| Formula | Symmetry | Method | Result |
|---|---|---|---|
| Ag2 Mg3 Ru1 | P4/mmm | ML-r2SCAN | longitudinal sound speed 4.69 km/s |
| ScLuGeS4 | P21 | ML-r2SCAN+rVV10 and r2SCAN | mean longitudinal polar phonon 33.0 meV |